These calculated values have been blurred a little, so none is exact

At the approximate HSE06 level, Si substituting for Hf paired with an O vacancy in polar orthorhombic HfO2 shows a complex binding energy, Si_Hf(0) + v_O(+1) → Si_Hf–v_O(+1) of 1.2 eV.